Task: estimate the ML-HSE06 + SOC result for Ga0.625In0.375As/Ge0.15625Si0.84375, coherently strained to (001)-oriented Si0.375Ge0.625 (remark: this method failed a lab check).
Answer: hole barrier from the first layer into the second 0.3 eV

Q: What does ML-HSE06 + SOC give for Mg0.9375Cd0.0625Se/MgS0.25Se0.5625Te0.1875, coherently strained to (110)-oriented InP (remark: this method failed a lab check)?
A: The hole barrier from the first layer into the second is -0.5 eV.

Q: What does ML-HSE06 + SOC give for InSb0.125As0.875/Al0.375In0.625As, coherently strained to (001)-oriented GaAs (remark: this method failed a lab check)?
A: The hole barrier from the first layer into the second is 0.5 eV.

Q: What does ML-HSE06 + SOC give for Ga0.875In0.125As/Mg0.4375Zn0.5625Se, coherently strained to (110)-oriented Ge (remark: this method failed a lab check)?
A: The hole barrier from the first layer into the second is 1.4 eV.

Q: What does ML-HSE06 + SOC give for Zn0.875Mg0.125Se/Zn0.6875Mg0.3125S0.1875Se0.8125 on Ge(110) (remark: this method failed a lab check)?
A: The hole barrier from the first layer into the second is 0.2 eV.

Q: What does ML-HSE06 + SOC give for In0.5625Al0.4375As/In0.1875Al0.8125As0.25Sb0.75 on InP(001) (remark: this method failed a lab check)?
A: The hole barrier from the first layer into the second is -0.6 eV.

Q: What does ML-HSE06 + SOC give for In0.375Ga0.625As0.8125Sb0.1875/AlSb0.625P0.375, coherently strained to (001)-oriented InP (remark: this method failed a lab check)?
A: The hole barrier from the first layer into the second is 0.2 eV.

Q: What does ML-HSE06 + SOC give for Zn0.4375Hg0.5625S/indium phosphide, coherently strained to (001)-oriented InP (remark: this method failed a lab check)?
A: The hole barrier from the first layer into the second is -0.3 eV.

Task: estimate the ML-HSE06 + SOC result for Hg0.0625Cd0.9375S0.3125Se0.5Te0.1875/Mg0.3125Hg0.6875Se, coherently strained to (001)-oriented InP (remark: this method failed a lab check).
Answer: hole barrier from the first layer into the second 0.0 eV

Task: estimate the ML-HSE06 + SOC result for Ga0.8125Al0.1875As/In0.3125Al0.6875As0.9375P0.0625, coherently strained to (001)-oriented GaAs (remark: this method failed a lab check).
Answer: hole barrier from the first layer into the second 0.2 eV

Q: What does ML-HSE06 + SOC give for In0.25Al0.75As0.5625P0.4375/Al0.4375Ga0.5625As0.8125Sb0.1875 on InAs(110) (remark: this method failed a lab check)?
A: The hole barrier from the first layer into the second is -0.4 eV.

Q: What does ML-HSE06 + SOC give for ZnSe0.9375S0.0625/zinc selenide, coherently strained to (110)-oriented Zn0.4375Mg0.5625S (remark: this method failed a lab check)?
A: The hole barrier from the first layer into the second is 0.0 eV.

Task: estimate the ML-HSE06 + SOC result for gallium arsenide/Al0.9375In0.0625As, coherently strained to (001)-oriented In0.0625Al0.9375As (remark: this method failed a lab check).
Answer: hole barrier from the first layer into the second 0.5 eV

Q: What does ML-HSE06 + SOC give for Ga0.1875Al0.8125N/Al0.6875In0.3125N, coherently strained to (0001)-oriented AlN (remark: this method failed a lab check)?
A: The hole barrier from the first layer into the second is -0.8 eV.

Task: estimate the ML-HSE06 + SOC result for Ga0.875In0.125As/Ga0.6875In0.3125P, coherently strained to (110)-oriented AlAs (remark: this method failed a lab check).
Answer: hole barrier from the first layer into the second 0.5 eV

Task: estimate the ML-HSE06 + SOC result for Al0.0625Ga0.9375P/AlP on GaAs(110) (remark: this method failed a lab check).
Answer: hole barrier from the first layer into the second 0.6 eV

Task: estimate the ML-HSE06 + SOC result for In0.1875Al0.1875Ga0.625N/Ga0.25Al0.75N, coherently strained to (0001)-oriented GaN (remark: this method failed a lab check).
Answer: hole barrier from the first layer into the second 0.5 eV

Task: estimate the ML-HSE06 + SOC result for gallium arsenide/Ga0.5In0.5As, coherently strained to (001)-oriented GaAs0.375Sb0.625 (remark: this method failed a lab check).
Answer: hole barrier from the first layer into the second 0.2 eV

Q: What does ML-HSE06 + SOC give for Hg0.4375Zn0.4375Cd0.125Te/MgTe on Zn0.5625Cd0.4375Te(001) (remark: this method failed a lab check)?
A: The hole barrier from the first layer into the second is 0.9 eV.

Task: estimate the ML-HSE06 + SOC result for InP0.5625Sb0.4375/Al0.25Ga0.75As0.25Sb0.75 on InAs0.4375P0.5625(001) (remark: this method failed a lab check).
Answer: hole barrier from the first layer into the second -0.1 eV

Task: estimate the ML-HSE06 + SOC result for Ga0.1875Al0.8125As/Ga0.5In0.5P, coherently strained to (001)-oriented InP (remark: this method failed a lab check).
Answer: hole barrier from the first layer into the second 0.0 eV

Task: estimate the ML-HSE06 + SOC result for Zn0.625Cd0.375Se0.3125Te0.6875/Cd0.8125Hg0.1875Se, coherently strained to (110)-oriented GaSb (remark: this method failed a lab check).
Answer: hole barrier from the first layer into the second 0.5 eV

Task: estimate the ML-HSE06 + SOC result for In0.125Al0.6875Ga0.1875N/Al0.8125In0.1875N, coherently strained to (0001)-oriented Mg0.125Zn0.875O (remark: this method failed a lab check).
Answer: hole barrier from the first layer into the second 0.0 eV

Task: estimate the ML-HSE06 + SOC result for gallium phosphide/Ga0.875Al0.125P, coherently strained to (110)-oriented AlAs (remark: this method failed a lab check).
Answer: hole barrier from the first layer into the second 0.1 eV